Task: estimate the ML-r2SCAN result for a pair of Te_Ag and Ag_Te antisite defects in AgMnOTe [P4/nmm, #129] (charge: 0).
Answer: defect formation energy E_form of a closely spaced antisite pair 2.01 eV

Q: What does ML-r2SCAN give for Fe and Al on each other's sites in Zr2Fe3Al [P63/mmc] (charge: 0)?
A: The defect formation energy E_form of a closely spaced antisite pair is 0.85 eV.

Q: What does ML-r2SCAN give for a pair of Sc_C and C_Sc antisite defects in LaCScO5 [P31, #144] (charge: 0)?
A: The defect formation energy E_form of a closely spaced antisite pair is 3.41 eV.

Q: What does ML-r2SCAN give for a pair of Ge_Si and Si_Ge antisite defects in Ge2SiS6 [C2/c, #15] (charge: 0)?
A: The defect formation energy E_form of a closely spaced antisite pair is 0.17 eV.

Task: estimate the ML-r2SCAN result for Tl and Zn on each other's sites in TlZnRhF6 [P21/c] (charge: 0).
Answer: defect formation energy E_form of a closely spaced antisite pair 1.77 eV

Q: What does ML-r2SCAN give for Ge and Ca on each other's sites in CaNi3Ge2 [P6/mmm] (charge: 0)?
A: The defect formation energy E_form of a closely spaced antisite pair is 2.75 eV.

Task: estimate the ML-r2SCAN result for a pair of Ge_Ni and Ni_Ge antisite defects in NiGeO3 [C2/c, #15] (charge: 0).
Answer: defect formation energy E_form of a closely spaced antisite pair 2.50 eV

Q: What does ML-r2SCAN give for a pair of Ni_Nb and Nb_Ni antisite defects in NbNi [P4/mmm, #123] (charge: 0)?
A: The defect formation energy E_form of a closely spaced antisite pair is 1.28 eV.